Rough figures, taken from calculations and perturbed at random

A nearest-neighbor Hf_Si–Cu_i pair in alpha-quartz silica was studied in approximate DFT-HSE06 (remark: the host may rearrange around Hf_Si–Cu_i(-1); the host may rearrange around Cu_i(-1)), where its complex binding energy (positive means attraction) for Hf_Si^{×} + Cu_i′ ⇌ (Hf_Si–Cu_i)′ equals 1.47 eV.

Au_i diffusion in GaP (gallium phosphide) (q=-1) was studied in approximate DFT-r2SCAN, where its ΔE_m for 3D migration equals 0.96 eV.

A nearest-neighbor B_Ga–Mn_Ga pair in GaN (gallium nitride) was studied in approximate DFT-HSE06, where its trap level E_t − E_v (0/−) equals 0.99 eV.

Within approximate DFT-HSE06, C on O's site next to Sr on Hf's site in HfZrO4 (space group Pc) (an ordered alloy) is found to have a complex binding energy (positive means attraction) for C_O^{••} + Sr_Hf′′ ⇌ (C_O–Sr_Hf)^{×} of 1.49 eV.

Within approximate DFT-r2SCAN, V_Al-mediated La_Al diffusion in AlN (aluminum nitride) (q=-3) is found to have a migration barrier in the (0 0 1) plane of 2.91 eV.

A nearest-neighbor Mg_Hf–Ti_Hf pair in monoclinic hafnium oxide (space group P2_1/c, No. 14) was studied in approximate DFT-HSE06, where its complex binding energy (positive means attraction) for Fermi level in the middle of the gap equals -0.01 eV.

A nearest-neighbor C_Si–C_Si pair in 3C-silicon carbide (space group F-43m, No. 216) was studied in approximate DFT-HSE06, where its trap depth E_c − E_t (+/0) equals 1.36 eV.

Within approximate DFT-HSE06, Ag_i diffusion in HfSiO4 (hafnium silicate) (space group I4_1/amd, No. 141) (zircon-type, q=0, unpaired electrons: 1) is found to have a migration energy along [0 0 1] of 0.34 eV.

Within approximate DFT-HSE06, a nearest-neighbor Fe_Ga–Mg_Ga pair in beta-gallium oxide is found to have a complex binding energy (positive means attraction) for Fe_Ga^{×} + Mg_Ga^{×} ⇌ (Fe_Ga–Mg_Ga)^{×} of 0.47 eV.

Within approximate DFT-HSE06, Hf on Ge's site next to a vacancy of Ge in alpha-quartz GeO2 (space group P3121) (remark: Hf_Ge–v_Ge(-2) can rearrange into a lower defect; Hf_Ge–v_Ge(-4) may not be converged) is found to have a trap level E_t − E_v (2−/4−) of 5.05 eV.

A nearest-neighbor La_Al–H_i pair in alpha-alumina was studied in approximate DFT-HSE06, where its complex binding energy (positive means attraction) for La_Al^{•} + H_i^{•} ⇌ (La_Al–H_i)^{••} equals 0.43 eV.

Within approximate DFT-HSE06, Al on Zr's site next to Hf on Zr's site in monoclinic ZrO2 (space group P21/c) is found to have a complex binding energy (positive means attraction) for neutral defects of -0.41 eV.

Within approximate DFT-r2SCAN, Mo migration by the interstitial mechanism in GaAs (space group F-43m) (zinc-blende, charge +2, unpaired electrons: 2) (remark: If the spin changes on the way, to 4 unpaired electrons, the barrier in r2SCAN could be as low as 1.17 eV; If the spin changes on the way, to 4 unpaired electrons, the barrier in HSE06 could be as low as 1.20 eV) is found to have a ΔE_m for 3D migration of 1.36 eV.

Within approximate DFT-HSE06, a nearest-neighbor C_S–Nb_Mo pair in 2H-molybdenum disulfide is found to have a complex binding energy (positive means attraction) for Fermi level at the conduction band minimum of -0.71 eV.

A V_W center in tungstenite (tungsten disulfide) (space group P6_3/mmc, No. 194) was studied in approximate DFT-HSE06, where its trap level E_t − E_v (0/−) equals 0.1 eV.

Within approximate DFT-HSE06, a nearest-neighbor N_Se–Ta_W pair in 2H-tungsten diselenide is found to have a trap level E_t − E_v (−/2−) of 1.2 eV.